Rough figures, taken from calculations and perturbed at random.

We consider the Fe$_{3}$Lu–a-ZrO$_{2}$ interface (remark: a learned potential made the glass; doubtful), for which the approximate r2SCAN with HSE06 band edges hole barrier is 3.78 eV.
With the approximate r2SCAN with HSE06 band edges functional, the hole barrier for Nb on a Si(111) substrate works out to 0.80 eV.
We consider Ti$_{2}$Pd on a Ge(001) substrate (remark: this method failed its lab check), for which the approximate r2SCAN with HSE06 band edges hole barrier is about 0.88 eV.
If you need the hole barrier for Pt$_{2}$Si on a Si(111) substrate, with interfacial Sb (remark: this method failed its lab check), approximate r2SCAN with HSE06 band edges gives about 0.3 eV.
Q: What is the approximate r2SCAN+rVV10 with HSE06 band edges hole barrier for tetragonal ZrSiSe(001) on a trigonal PbSb$_{2}$O$_{6}$(10$\bar{1}$2) substrate (remark: this method failed a lab check: a barrier's change between two metals on one substrate)? A: 2.9 eV.
If approximate r2SCAN+rVV10 with HSE06 band edges is used for cubic ScRh$_{3}$(100) on a tetragonal ZrO$_{2}$(001) substrate (remark: this method failed a lab check: a barrier's change between two metals on one substrate), the resulting hole barrier is 5.50 eV.
The table lists the approximate r2SCAN with HSE06 band edges hole barrier for crystalline Hf3MoN4 on amorphous Al2O3 with 7 O/nm² between them (remark: a learned potential made the glass; doubtful) as about 2.82 eV.
Next is BaSi on a Si(111) substrate, with interfacial Be (remark: this method failed its lab check), where approximate r2SCAN with HSE06 band edges puts the hole barrier at about 0.36 eV.
We report the approximate r2SCAN+rVV10 with HSE06 band edges hole barrier for P63/mmc Ta2GaC(0001) on Fm-3m LiBr(100) (remark: this method failed a lab check: a barrier's change between two metals on one substrate) as 4.35 eV.
The value we adopt for the approximate r2SCAN+rVV10 with HSE06 band edges hole barrier of cubic PdAs$_{2}$(110) on a tetragonal Bi$_{2}$O$_{2}$Te(103) substrate (remark: this method failed a lab check: a barrier's change between two metals on one substrate) is 0.21 eV.
System: CaSi on amorphous ZrO2 (remark: a learned potential made the glass; doubtful); functional: approximate r2SCAN with HSE06 band edges; hole barrier: 4.08 eV.
We consider P42/mnm IrO2(100) on I-42d AgInTe2(110) (remark: this method failed a lab check: a barrier's change between two metals on one substrate), for which the approximate r2SCAN+rVV10 with HSE06 band edges hole barrier is -0.22 eV.
For the hole barrier for Zr3Co on AlN(0001) (remark: this method failed its lab check), the approximate r2SCAN with HSE06 band edges value is 3.0 eV.
Modelling cubic TmTl(100) on a tetragonal AgYTe$_{2}$(001) substrate (remark: this method failed a lab check: a barrier's change between two metals on one substrate; 4f levels left out) with approximate r2SCAN+rVV10 with HSE06 band edges, one finds that the hole barrier is about 1.42 eV.
The value we adopt for the approximate r2SCAN+rVV10 with HSE06 band edges hole barrier of P63/mmc Ti2AlN(0001) on Pnna BiTaO4(100) (remark: this method failed a lab check: a barrier's change between two metals on one substrate) is about 4.35 eV.
